Machine-learning estimates, not calculations

compound & system & functional & remark & thermodynamic +3/+2 level above the valence band [eV] \\
\hline
beta-SiC & complex of As in place of one Si atom and a vacancy on the C site & estimated HSE06 & shallow levels aren't counted & 0.77 \\